Surrogate-model predictions

beta-silicon nitride (P63/m, hexagonal), defect pair of a boron-on-silicon substitution and vanadium in an interstitial position; ML-estimated HSE06 (remark: shallow levels aren't counted); (+1/+2) charge transition level above the VBM: 0.11 eV
hexagonal La2O3, carbon at an oxygen site next to a beryllium interstitial; ML-estimated HSE06 (remark: shallow levels aren't counted); 0/-2 level, VBM-referenced: 4.67 eV